Surrogate-model predictions

LiBr(110) on a MoO3(100) substrate by ML-predicted r2SCAN+rVV10 → work of interfacial separation 0.3 J m-2
RuP2(001) on a 4H SiC(10-10) substrate by ML-predicted r2SCAN+rVV10 → work of interfacial separation 3.4 J m-2
P63/mmc Ti2AlN(0001) on Fd-3m YIr2(111) by ML-predicted r2SCAN+rVV10 → work of interfacial separation 4.2 J m-2
Fm-3m Ni(100) on C2/c CaAl4O7(100) by ML-predicted r2SCAN+rVV10 (remark: this method failed a lab check: work of separation) → work of interfacial separation 1.1 J m-2
FePt(101) on a β-MoTe2(001) substrate by ML-predicted r2SCAN+rVV10 → work of interfacial separation 1.2 J m-2
P63mc ZnO(0001)A on P63/mmc Al5C3N(0001) by ML-predicted r2SCAN+rVV10 → work of interfacial separation 2.7 J m-2
InGaN2(100) [wurtzite (11-20)] on a cubic C(100) substrate by ML-predicted r2SCAN+rVV10 → work of interfacial separation 4.5 J m-2
Pm-3n Nb3Te(110) on P63/mmc Nb2AlC(0001) by ML-predicted r2SCAN+rVV10 → work of interfacial separation 4.5 J m-2
Cmcm V2B3(010) on Fm-3m NaI(100) by ML-predicted r2SCAN+rVV10 (remark: this method failed a lab check: work of separation) → work of interfacial separation 0.6 J m-2
W5Si3(100) on a V5Si3(100) substrate by ML-predicted r2SCAN+rVV10 → work of interfacial separation 5.9 J m-2
film of Pt(111) on CeO2(110) by ML-predicted r2SCAN+rVV10 (remark: this method failed a lab check: a work of adhesion's change between two substrates) → work of separation (WoS) 1.3 J m-2
P6/mmm AlB2(0001) on R-3m NaHoS2(0001) by ML-predicted r2SCAN+rVV10 (remark: this method failed a lab check: work of separation) → work of interfacial separation 0.5 J m-2